compound & functional & n-type barrier height [eV] \\
\hline
Nb(110) deposited on MgWO4(010) & ML-r²SCAN+rVV10 with HSE06 band edges & 0.51 \\
Ir(001) deposited on Al2SiO5(101) & ML-r²SCAN+rVV10 with HSE06 band edges & 3.41 \\
W(110) deposited on corundum-type Ga2O3(11−20) & ML-r²SCAN+rVV10 with HSE06 band edges & 0.45 \\
Re(0001) on C(111) (diamond structure) & ML-r²SCAN+rVV10 with HSE06 band edges & 4.06 \\
Sb(0001) deposited on LiTaO3(10−10) & ML-r²SCAN+rVV10 with HSE06 band edges & 1.78 \\
Cu(111) deposited on ScPO4(100) & ML-r²SCAN+rVV10 with HSE06 band edges & 2.10 \\
Bi(0001) deposited on corundum-type In2O3(01−12) & ML-r²SCAN+rVV10 with HSE06 band edges & 0.05 \\
Cu(001) on InTaO4(−111) (wolframite structure) & ML-r²SCAN+rVV10 with HSE06 band edges & 1.97 \\
Sb(0001) deposited on KBr(001) & ML-r²SCAN+rVV10 with HSE06 band edges & 3.12 \\
Ni(111) on LiTaO3(10−10) (lithium niobate structure) & ML-r²SCAN+rVV10 with HSE06 band edges & 1.57 \\
Ce(001) deposited on ScPO4(100) & ML-r²SCAN+rVV10 with HSE06 band edges & 1.38 \\
Ba(110) deposited on NaCl(110) & ML-r²SCAN+rVV10 with HSE06 band edges & 0.83 \\